Estimated by a model fitted to DFT

{"formula": "film of Cu(111) on SnO2(100)", "xc": "surrogate r2SCAN+rVV10", "remark": "this method failed a lab check: a work of adhesion's change between two substrates", "W_sep [J/m2]": 1.29}
{"formula": "P63/mmc Os(0001) on P21/m MoTe2(001)", "xc": "surrogate r2SCAN+rVV10", "W_sep [J/m2]": 1.59}
{"formula": "CoF2(100) on AlInP2(100) [zincblende (110)]", "xc": "surrogate r2SCAN+rVV10", "W_sep [J/m2]": 1.51}
{"formula": "TaB2(10-11) on Ti5Te4(110)", "xc": "surrogate r2SCAN+rVV10", "W_sep [J/m2]": 1.16}